Cl14 F2 K8 Sn2 U1 (P1, triclinic) / ML-r2SCAN+rVV10 / phonon free energy Fph(1000 K): -477 meV/atom
Sb3 Sc1 Te6 (Pm, monoclinic) / ML-r2SCAN+rVV10 / phonon free energy Fph(1000 K): -530 meV/atom